Machine-learning estimates, not calculations

| Formula | Symmetry | Case | Functional | Remark | Result |
|---|---|---|---|---|---|
| corundum (aluminum oxide) | - | pair made of a substitutional tungsten impurity at the aluminum site and a substitutional tin impurity at the aluminum site | surrogate DFT-HSE06 | shallow levels aren't counted | donor level (0/+) above E$_{v}$ 5.25 eV |
| CaF2 | Fm-3m | Ga on Ca's site next to interstitial Cr | ML-DFT-HSE06 | shallow levels aren't counted | double donor level (+/2+) above E$_{v}$ 5.3 eV |
| cubic diamond (carbon) | - | pair made of a vanadium interstitial and magnesium at a substitutional site | surrogate DFT-HSE06 | shallow levels aren't counted | acceptor level (−/0) above E$_{v}$ 3.66 eV |
| zincite (zinc(II) oxide) | - | pair made of a vacant oxygen site and a substitutional carbon impurity at the oxygen site | surrogate DFT-HSE06 | shallow levels aren't counted | donor level (0/+) above E$_{v}$ 1.98 eV |
| bromellite (beryllia) | - | pair made of a nitrogen interstitial and a substitutional nitrogen impurity at the oxygen site | surrogate DFT-HSE06 | shallow levels aren't counted | double acceptor level (2−/−) above E$_{v}$ 5.12 eV |
| β-Si3N4 | P63/m | Nb on Si's site next to P on Si's site | estimated DFT-HSE06 | shallow levels aren't counted | triple acceptor level (3−/2−) above E$_{v}$ 5.2 eV |
| 4H-silicon carbide | - | pair made of a substitutional scandium impurity at the silicon site and a substitutional chlorine impurity at the carbon site | surrogate DFT-HSE06 | shallow levels aren't counted | acceptor level (−/0) above E$_{v}$ 2.84 eV |
| monoclinic hafnia | - | pair made of a native oxygen interstitial and a lithium interstitial | ML-estimated DFT-HSE06 | shallow levels aren't counted | transition level (−/+) above E$_{v}$ 2.12 eV |
| α-quartz silicon dioxide | - | pair made of a substitutional potassium impurity at the silicon site and a substitutional arsenic impurity at the oxygen site | ML-predicted DFT-HSE06 | shallow levels aren't counted | acceptor level (−/0) above E$_{v}$ 3.34 eV |
| cubic Sc2O3 | Ia-3 | S on O's site next to Sb on Sc's site | estimated DFT-HSE06 | shallow levels aren't counted | transition level (2−/0) above E$_{v}$ 4.99 eV |
| monoclinic zirconium dioxide | P2$_{1}$/c | pair made of a substitutional silicon impurity at the oxygen site and a substitutional antimony impurity at the zirconium site | ML-DFT-HSE06 | shallow levels aren't counted | transition level (−/+) above E$_{v}$ 2.98 eV |
| h-boron nitride | P6$_{3}$/mmc | pair made of a substitutional sulfur impurity at the nitrogen site and a substitutional fluorine impurity at the nitrogen site | ML-estimated DFT-HSE06 | shallow levels aren't counted | acceptor level (−/0) above E$_{v}$ 4.32 eV |
| hexagonal La2O3 | P-3m1 | Nb on La's site next to Nb on La's site | ML-predicted DFT-HSE06 | shallow levels aren't counted | transition level (2−/0) above E$_{v}$ 4.81 eV |
| hafnon (hafnium orthosilicate) | - | pair made of a substitutional magnesium impurity at the silicon site and a substitutional germanium impurity at the silicon site | surrogate DFT-HSE06 | shallow levels aren't counted | double acceptor level (2−/−) above E$_{v}$ 1.57 eV |
| tetragonal stannous oxide | - | pair made of a substitutional magnesium impurity at the tin site and a substitutional magnesium impurity at the tin site | estimated DFT-HSE06 | shallow levels aren't counted | transition level (2−/0) above E$_{v}$ 0.44 eV |
| α-quartz GeO2 | P3121 | P on Ge's site next to interstitial C | surrogate DFT-HSE06 | shallow levels aren't counted | transition level (+/3+) above E$_{v}$ 2.4 eV |
| wurtzite aluminum nitride | P6$_{3}$mc | pair made of an iron interstitial and a substitutional oxygen impurity at the nitrogen site | ML-predicted DFT-HSE06 | shallow levels aren't counted | transition level (−/+) above E$_{v}$ 4.8 eV |
| C-type yttria | - | pair made of a vacant yttrium site and a substitutional beryllium impurity at the yttrium site | ML-DFT-HSE06 | shallow levels aren't counted | transition level (4−/3−) above E$_{v}$ 2.43 eV |
| CuAu-type In$_{0.5}$Ga$_{0.5}$As | - | pair made of a sodium interstitial and a manganese interstitial, atomically ordered alloy | ML-DFT-HSE06 | shallow levels aren't counted | double donor level (+/2+) above E$_{v}$ 0.27 eV |
| wurtzite gallium(III) nitride | - | pair made of a hydrogen interstitial and a substitutional barium impurity at the gallium site | surrogate DFT-HSE06 | shallow levels aren't counted | donor level (0/+) above E$_{v}$ 0.54 eV |
| zincblende gallium(III) phosphide | F$\bar{4}$3m | pair made of a vacant phosphorus site and a substitutional tungsten impurity at the gallium site | ML-estimated DFT-HSE06 | shallow levels aren't counted | double acceptor level (2−/−) above E$_{v}$ 1.84 eV |
| bixbyite indium(III) oxide | - | pair made of a vacant indium site and a substitutional hafnium impurity at the indium site | ML-DFT-HSE06 | shallow levels aren't counted | double donor level (+/2+) above E$_{v}$ 0.49 eV |
| zircon (ZrSiO$_{4}$) | - | pair made of a substitutional titanium impurity at the silicon site and a substitutional sodium impurity at the zirconium site | ML-DFT-HSE06 | shallow levels aren't counted | donor level (0/+) above E$_{v}$ 0.36 eV |
| HfZrO4 | Pc | Lu on Hf's site next to Sr on Hf's site, an ordered alloy | ML-estimated DFT-HSE06 | shallow levels aren't counted | double donor level (+/2+) above E$_{v}$ 0.39 eV |
| cubic cadmium telluride | - | pair made of a chromium interstitial and a substitutional boron impurity at the cadmium site | estimated DFT-HSE06 | shallow levels aren't counted | double donor level (+/2+) above E$_{v}$ 0.6 eV |
| silicon-I | - | pair made of a nitrogen interstitial and platinum at a substitutional site | ML-predicted DFT-HSE06 | shallow levels aren't counted | donor level (0/+) above E$_{v}$ 0.34 eV |
| zinc-blende GaAs | F-43m | C on Ga's site next to S on As's site | surrogate DFT-HSE06 | shallow levels aren't counted | transition level (0/2+) above E$_{v}$ 0.55 eV |
| copper(I) oxide | Pn$\bar{3}$m | pair made of a lithium interstitial and a hydrogen interstitial | ML-estimated DFT-HSE06 | shallow levels aren't counted | donor level (0/+) above E$_{v}$ 0.63 eV |
| zinc-blende SiGe | F-43m | Br on Si's site next to C on Si's site, an ordered alloy | ML-DFT-HSE06 | shallow levels aren't counted | donor level (0/+) above E$_{v}$ 0.79 eV |
| monoclinic gallium(III) oxide | - | pair made of a substitutional nitrogen impurity at the oxygen site and a substitutional aluminum impurity at the gallium site | ML-predicted DFT-HSE06 | shallow levels aren't counted | donor level (0/+) above E$_{v}$ 1.67 eV |